Output of a DFT surrogate:

Q: What does ML-r2SCAN+rVV10 with HSE06 band edges give for Co substituting for Mg in trigonal Mg₂Al₂Se₅ (P3̄m1) (optimal growth conditions for forming the defect) (remark: further charges may be stable)?
A: The ΔH_f (E_F = E_VBM + E_g/2) is 0.40 eV.

Q: What does an ML model of a dielectric-dependent hybrid with spin–orbit coupling give for the BaHfₓTi₁₋ₓO₃ (x = 0.5)–LaScO₃ heterointerface grown on CaTiO₃(001) (remark: this method failed a lab check)?
A: The valence band offset of the first layer with respect to the second layer is -0.22 eV.

Q: What does ML-r2SCAN on a learned potential's paths give for Cd vacancy diffusion in tetragonal Cd₇SrTi₈O₂₄ (I4mm) (ion charge: 2, path: the easiest)?
A: The migration energy barrier is 1.99 eV.

Task: estimate the ML-r²SCAN result for the (10-11) surface of Rb2Sn2O3 (R-3m).
Answer: ionization energy 2.94 eV

Q: What does ML-r²SCAN give for Co2ZnGe2 (C2/m)?
A: The bulk elastic modulus is 143 GPa.

Q: What does an ML model of a dielectric-dependent hybrid with spin–orbit coupling give for BaSnO3/KNbO3 on AmScO3(001) (remark: this method failed a lab check)?
A: The valence band offset of the first layer with respect to the second layer is -0.58 eV.

Q: What does ML-r2SCAN+rVV10 with HSE06 band edges give for R-3m CuAlO2(11-20) on P-421m BaTe3(001)?
A: The valence band offset of the film with respect to the substrate is 0.25 eV.

Task: estimate the ML-r²SCAN result for trigonal Na₃Sb₃O₆(BO₃)₂ (P31m).
Answer: predicted bandgap 2.80 eV

Q: What does ML-r²SCAN give for a dilute Ru solute in fcc gold?
A: The enthalpy of dissolution of the solute from its elemental form is 1.41 eV.

Task: estimate the ML-HSE result for Pr on Cu's site in YCu3O3 (Pccn) (remark: further charges may be stable; 4f levels left out).
Answer: transition level ε(+/0) measured from the VBM 1.93 eV

Q: What does an ML model of a learned potential give for amorphous Se45Al43Sc12 oxide?
A: The mass density ρ_m is 3.36 g/cm3.

Q: What does ML-r2SCAN+rVV10 give for melt-quenched amorphous La₀.₅₈Si₀.₄₂O₀.₇₈₅N₀.₆₁₇ (remark: a learned potential made the glass)?
A: The E_form is -2.58 eV/atom.

Task: estimate the ML-r²SCAN result for the (211) orthorhombic Sc₅Hf₅Ge₆ surface (Amm2).
Answer: specific surface energy 1.69 J m⁻²

Q: What does ML-r2SCAN with HSE06's shift give for melt-quenched amorphous (Nb₂O₅)₀.₅₀₄(HfO₂)₀.₄₉₆ (remark: a learned potential made the glass; this method failed a lab check)?
A: The predicted E_Tauc is 4.25 eV.

Task: estimate the ML-r²SCAN result for monoclinic Sm₂Te₄O₁₁ (C2/c) (remark: without LO-TO splitting).
Answer: ω_max(Γ) 793 1/cm

Task: estimate the ML-HSE06 with spin–orbit coupling result for the AlₓGa₁₋ₓN (x = 0.375)–ZnO heterointerface grown on GaN(101̄0) (remark: this method failed a lab check).
Answer: valence band offset of the first layer with respect to the second layer -0.28 eV